Estimated by a model fitted to DFT

{"formula": "HfSi (210) [Pnma] grown on YCu5 (10-10) [P6/mmm]", "xc": "surrogate r2SCAN+rVV10", "work of separation (WoS) [J/m²]": 2.7}
{"formula": "NbSe2 (0001) [P6_3/mmc] grown on MnIr (101) [P4/mmm]", "xc": "surrogate r2SCAN+rVV10", "work of separation (WoS) [J/m²]": 1.7}
{"formula": "Nb4AlC3 (0001) [P6_3/mmc] grown on AlGaAs2 (001) [P-4m2] [zincblende (100)]", "xc": "surrogate r2SCAN+rVV10", "remark": "this method failed a lab check: work of separation", "work of separation (WoS) [J/m²]": 2.5}
{"formula": "Al (111) on a V-terminated V3Si (001) substrate", "xc": "surrogate r2SCAN+rVV10", "remark": "this method has passed no lab check, and failed one on pairs that react", "interfacial cleavage energy [J/m²]": 3.3}
{"formula": "InN (10-10) [P6_3mc] grown on BAs (110) [F-43m]", "xc": "surrogate r2SCAN+rVV10", "work of separation (WoS) [J/m²]": 1.5}
{"formula": "C (0001) [P6_3/mmc] grown on WB (001) [I4_1/amd]", "xc": "surrogate r2SCAN+rVV10", "work of separation (WoS) [J/m²]": 0.4}
{"formula": "PrB6 (111) [Pm-3m] grown on Pt2Ge (11-21) [P-62m]", "xc": "surrogate r2SCAN+rVV10", "work of separation (WoS) [J/m²]": 2.2}
{"formula": "TmIn3 (100) [Pm-3m] grown on K2PtS2 (001) [Immm]", "xc": "surrogate r2SCAN+rVV10", "remark": "this method failed a lab check: work of separation", "work of separation (WoS) [J/m²]": 0.4}
{"formula": "P63/mcm Ti5Si3(0001) on Pmn21 Ag3PS4(010)", "xc": "surrogate r2SCAN+rVV10", "remark": "this method failed a lab check: work of separation", "work of separation (WoS) [J/m²]": 2.7}
{"formula": "TaTe4 (100) [P4/mcc] grown on CdCl2 (0001) [R-3m]", "xc": "surrogate r2SCAN+rVV10", "remark": "this method failed a lab check: work of separation", "work of separation (WoS) [J/m²]": 0.2}
{"formula": "Pnma BaI2(101) on Fm-3m PbS(110)", "xc": "surrogate r2SCAN+rVV10", "work of separation (WoS) [J/m²]": 0.4}
{"formula": "W (100) [Pm-3n] grown on HfSi (110) [Pnma]", "xc": "surrogate r2SCAN+rVV10", "work of separation (WoS) [J/m²]": 4.9}
{"formula": "P-421m AgYTe2(001) on C2/c BiVO4(010)", "xc": "surrogate r2SCAN+rVV10", "work of separation (WoS) [J/m²]": 0.9}
{"formula": "HfC (100) [Fm-3m] grown on GdNbO4 (110) [C2/c]", "xc": "surrogate r2SCAN+rVV10", "remark": "this method failed a lab check: work of separation", "work of separation (WoS) [J/m²]": 1.1}
{"formula": "Na3OCl (110) [Pm-3m] grown on RuSb2 (110) [Pnnm]", "xc": "surrogate r2SCAN+rVV10", "work of separation (WoS) [J/m²]": 0.8}
{"formula": "AlP (111)A [F-43m] grown on SnSe2 (0001) [P-3m1]", "xc": "surrogate r2SCAN+rVV10", "work of separation (WoS) [J/m²]": 0.7}
{"formula": "Zr (10-11) [P6_3/mmc] grown on KLaS2 (10-11) [R-3m]", "xc": "surrogate r2SCAN+rVV10", "remark": "this method failed a lab check: work of separation", "work of separation (WoS) [J/m²]": 1.3}
{"formula": "TiAl3 (112) [I4/mmm] grown on Cu2GeTe3 (101) [Imm2]", "xc": "surrogate r2SCAN+rVV10", "work of separation (WoS) [J/m²]": 1.6}
{"formula": "IrAs3 (110) [Im-3] grown on LiI (110) [Fm-3m]", "xc": "surrogate r2SCAN+rVV10", "work of separation (WoS) [J/m²]": 0.8}
{"formula": "TcP3 (100) [Pnma] grown on LiC (101) [Immm]", "xc": "surrogate r2SCAN+rVV10", "work of separation (WoS) [J/m²]": 0.3}
{"formula": "ScSi (111) [Cmcm] grown on LaAsTe (001) [Pnma]", "xc": "surrogate r2SCAN+rVV10", "remark": "this method failed a lab check: work of separation", "work of separation (WoS) [J/m²]": 1.1}
{"formula": "Pna21 CdP2(100) on Fm-3m Na2O(110)", "xc": "surrogate r2SCAN+rVV10", "work of separation (WoS) [J/m²]": 1}
{"formula": "Sc2O2S (0001) [P6_3/mmc] grown on KErS2 (0001) [R-3m]", "xc": "surrogate r2SCAN+rVV10", "work of separation (WoS) [J/m²]": 0.2}
{"formula": "Mo3Si (100) [Pm-3n] grown on ZrB2 (10-11) [P6/mmm]", "xc": "surrogate r2SCAN+rVV10", "work of separation (WoS) [J/m²]": 3.7}